Hf₃Nb₄MoN₈ in I4₁/amd, No. 141 | ML-PBEsol + spin-orbit coupling | resistivity at 300 K 32.8 μΩ cm
Sr₂RhHfO₆ in Fm-3m, No. 225 | ML-r2SCAN | resistivity at 300 K 51 μΩ cm